cubic MgZn4In (space group F-43m); ML-DFT-r2SCAN; interband ε2 (2 eV): 14
triclinic C7H16AgB11O4 (space group P-1); ML-DFT-r2SCAN; r2SCAN gap without the coupling: 4.4 eV